Surrogate-model predictions for materials that may not exist

According to ML-r2SCAN with HSE06's shift, LaHfON glass (44.3 at.% La, 1.8 at.% Hf, 21 at.% O and 32.8 at.% N) (remark: a learned potential made the glass; this method failed a lab check) has an estimated Tauc band gap of 2.55 eV.
At the ML-r2SCAN with HSE06's shift level, As-Se-Ge glass (32 at.% Se and 15 at.% Ge, balance As) (remark: a learned potential made the glass; this method failed a lab check) shows an estimated Tauc band gap of 1.11 eV.
According to ML-r2SCAN with HSE06's shift, amorphous Li56Ga33Ti11 oxide (remark: a learned potential made the glass; this method failed a lab check) has an estimated Tauc band gap of 4.41 eV.
According to ML-r2SCAN with HSE06's shift, amorphous Ga97Zr3 oxynitride with 15% N (remark: a learned potential made the glass; this method failed a lab check) has an estimated Tauc band gap of 3.16 eV.
At the ML-r2SCAN with HSE06's shift level, amorphous Al33Si24Zr22B21 oxynitride with 39% N (remark: a learned potential made the glass; this method failed a lab check) shows an estimated Tauc band gap of 3.95 eV.
According to ML-r2SCAN with HSE06's shift, Ge$_4$SbTe$_5$ glass (remark: a learned potential made the glass; this method failed a lab check) has an estimated Tauc band gap of 0.39 eV.
According to ML-r2SCAN with HSE06's shift, Se-S-In glass (36 at.% S and 10 at.% In, balance Se) (remark: a learned potential made the glass; this method failed a lab check) has an estimated Tauc band gap of 1.52 eV.
According to ML-r2SCAN with HSE06's shift, bismuth tellurium titanium phosphorus oxide glass (Te/(Bi+Te+Ti+P) = 0.24, Ti/(Bi+Te+Ti+P) = 0.21, P/(Bi+Te+Ti+P) = 0.15) (remark: a learned potential made the glass; this method failed a lab check) has an estimated Tauc band gap of 3.72 eV.
At the ML-r2SCAN with HSE06's shift level, Te-Si-S-Zn glass (20 at.% Si, 19 at.% S and 10 at.% Zn, balance Te) (remark: a learned potential made the glass; this method failed a lab check) shows an estimated Tauc band gap of 1.02 eV.
At the ML-r2SCAN with HSE06's shift level, silicon aluminum phosphorus oxide glass (P/(Si+Al+P) = 0.18, Al/(Si+Al+P) = 0.17) (remark: a learned potential made the glass; this method failed a lab check) shows an estimated Tauc band gap of 7.40 eV.
According to ML-r2SCAN with HSE06's shift, amorphous W79Sr21 oxide (remark: a learned potential made the glass; this method failed a lab check) has an estimated Tauc band gap of 4.27 eV.
At the ML-r2SCAN with HSE06's shift level, Se-Ga-Ge glass (34 at.% Ga and 29 at.% Ge, balance Se) (remark: a learned potential made the glass; this method failed a lab check) shows an estimated Tauc band gap of 0.95 eV.